Approximate values from a learned model for real and hypothetical materials (not simulated directly):

ML-r2SCAN with HSE06 band edges predicts that Se vacancy in Y4Si2O7Se3 (Cmc21) (in the growth that favours it most) (remark: further charges may be stable) has a formation energy with Fermi level in mid gap of 1.6 eV.
ML-r2SCAN with HSE06 band edges predicts that a Si atom occupying a vanadium lattice site in BVO4 (P21/c) (growth conditions giving the lowest defect formation energy) (remark: further charges may be stable) has a formation energy with Fermi level in mid gap of 1.5 eV.
ML-r2SCAN+rVV10 with HSE06 band edges gives a Si atom occupying an As lattice site in AgAsSe2 (Pnma) (growth conditions giving the lowest defect formation energy) (remark: further charges may be stable) a formation energy with Fermi level in mid gap of 1.2 eV.
ML-r2SCAN+rVV10 with HSE06 band edges gives a Ca-on-Te antisite in Ca5Sn2Te2 (Cmce) (growth conditions giving the lowest defect formation energy) (remark: further charges may be stable) a formation energy with Fermi level in mid gap of 2.4 eV.